formula; functional; remark; conduction-band offset ΔEc (barrier for electrons) [eV]
amorphous Al0.8Sc0.2O1.5/InP interface; ML-r2SCAN with hybrid band edges; "a learned potential made the glass; this method failed a lab check"; 2.97